Rough figures, taken from calculations and perturbed at random

A nearest-neighbor pair of a C_O substitution and carbon replacing an oxygen atom in bixbyite In2O3 was studied in approximate HSE06 (remark: a level of C_O–C_O may be missing), where its binding energy of the pair in charge state +2 equals 4.58 eV.
Within approximate HSE06, a complex of substitutional Si on the Hf sublattice and Si at a Hf site in hafnon, HfSiO4 is found to have a pair binding energy (Si_Hf(-1) + Si_Hf(-1) → Si_Hf–Si_Hf(-2)) of 3.69 eV.